Estimates for ideal, clean interfaces

cubic NdMg2 (111)/cubic rhodium (111) junction / ML-r2SCAN+rVV10 / work of separation W_sep 3.9 J/m2
monoclinic tantalum diantimonide (10-1)/tetragonal pentamolybdenum trisilicide (110) junction / ML-r2SCAN+rVV10 / work of separation W_sep 2.2 J/m2